Approximate values from a learned model for materials that may not exist (not first-principles results).

| formula | symmetry | functional | B_0 [GPa] |
|---|---|---|---|
| Zr5NbGaAu3 | Cmm2 | ML-DFT-r2SCAN | 133 |